{"formula": "VSc₂B₂", "sg": "P4/mbm", "xc": "ML-r²SCAN", "elastic modulus (E) [GPa]": 251}
{"formula": "BaSr₂Ni₆P₉", "sg": "Cmm2", "xc": "ML-r²SCAN", "absorptive part of the interband relative permittivity at 1 eV": 21.3}
{"formula": "MgZn₂Se₃", "sg": "Cc", "xc": "ML-DD-r2SCANH with spin-orbit coupling", "DD-r²SCANH direct–fundamental gap difference Eg,dir − Eg [eV]": 0.000}
{"formula": "Na₃La₂BiO₆", "sg": "Fddd", "case": "(111) surface plane", "xc": "ML-r²SCAN", "estimated surface bandgap Eg [eV]": 2.65}
{"formula": "Lu₃Ni₁₁B₄", "sg": "P6/mmm", "xc": "ML-r²SCAN", "ρλ along the worst axis [×10⁻¹⁶ Ω m²]": 24.1}
{"formula": "V2Ge3O8", "sg": "C2/m", "xc": "ML-r2SCAN+U", "maximum spin moment within an atomic sphere [μ_B]": 1.95}
{"formula": "Sc₂ZrRu", "sg": "Cmcm", "xc": "ML-r²SCAN", "absorptive part of the interband relative permittivity at 5 eV": 8.46}
{"formula": "La₂Co₂In", "sg": "Immm", "xc": "ML-r²SCAN", "cohesive energy Ec including the spin-orbit interaction [eV/atom]": 4.01}
{"formula": "HfO₂", "sg": "R3̄m", "case": "Hf vacancy (V_Hf)", "xc": "ML-r2SCAN+rVV10 with HSE06 band edges", "remark": "further charges may be stable", "charge-state transition level (+/0) under the CBM [eV]": 4.68}
{"formula": "S₃VIr₂", "sg": "P3̄m1", "xc": "ML-r²SCAN", "spin polarisation at the Fermi level [%]": 9}
{"formula": "P2₁/c CaTiSiO₅(100)/P4₂/mnm FeF₂(101) interface", "xc": "ML-r2SCAN+rVV10 with HSE06 band edges", "CBO (film − the substrate) [eV]": -1.36}
{"formula": "CdZrF₆", "sg": "P1̄", "case": "(010) surface plane, from the bulk band edges", "xc": "ML-r²SCAN", "electron affinity [eV]": 3.88}
{"formula": "Sr₂NiRhSn₄", "sg": "Amm2", "xc": "ML-r²SCAN", "solar energy absorption of an opaque layer [%]": 47.2}
{"formula": "MnPd4Ga", "sg": "P-1", "xc": "ML-r²SCAN", "maximum spin moment within an atomic sphere [μ_B]": 4.10}
{"formula": "BaSb", "sg": "Pnma", "xc": "ML-r²SCAN", "average phonon frequency [cm⁻¹]": 83}
{"formula": "TiTa₂Se₆", "sg": "C2/m", "xc": "ML-r2SCAN+rVV10", "speed of sound (longitudinal) [km/s]": 3.21}